amorphous tantalum silicon lanthanum oxide (Si/(Ta+Si+La) = 0.21, La/(Ta+Si+La) = 0.08) by ML-r2SCAN (remark: a learned potential made the glass) => zero-frequency dielectric constant 14.6